Crystal & Symmetry & Functional & Remark & Result \\
\hline
Sr4PbHf3O12 & Im-3m & ML-r2SCAN & - & hole mass 1.9 m_e \\
Zr$_{12}$Te$_{17}$Mo$_{3}$As$_{5}$ & P-31m & ML-r2SCAN+rVV10 & - & plasma frequency 1.8 eV \\
Mo$_{2}$Be$_{3}$N$_{4}$ & P-6m2 & ML-r2SCAN & - & shear modulus 190 GPa \\
amorphous Si61Y28Ba11 oxide & - & ML-r2SCAN+rVV10 & a learned potential made the glass & density 3.6 g/cm³ \\
N10H8Br4K2Te8 & P21/c & ML-HSE06 & - & estimated band gap 1.7 eV \\
film of cubic YNiBi(110) on rhombohedral RbLuO$_{2}$(10-14) & - & ML-r2SCAN+rVV10 & this method failed a lab check & work of separation 0.9 J/m² \\
bilayer La2TeI2 & - & ML-r2SCAN+rVV10 & this method failed a lab check & work of separation 0.21 J/m² \\
Al$_{3}$TlK$_{2}$F$_{12}$ & R-3m & ML-HSE06 & - & estimated band gap 6.9 eV \\
SnSe(010) (Cmcm)/cubic AgBr(100) junction & - & ML-r2SCAN+rVV10 with HSE06 band edges & - & valence offset (film less substrate) 0.8 eV \\
V5S8 & P42/mmc & ML-r2SCAN+rVV10 & - & formation energy -1.2 eV per atom \\
BiAg$_{10}$SbSe$_{8}$ & P-1 & ML-G0W0 with spin-orbit coupling & - & estimated band gap 0.8 eV \\
MoRh$_{5}$Te$_{12}$ & P-62m & ML-HSE06 & - & formation energy -0.4 eV per atom \\